# Output of a DFT surrogate for known or invented materials (not first-principles results)

We ran an ML model of a learned potential on amorphous Si₀.₇₅Al₀.₁₅Sr₀.₁OxNy (N/(N+O) = 0.1) and found that its ρ_mass is 2.62 g/cm^3.
When the neutral O vacancy in trigonal BiCrZr₆TeO₁₄ in P-31c (O-rich) is calculated with ML-HSE, the defect formation enthalpy ΔHf is 4.65 eV.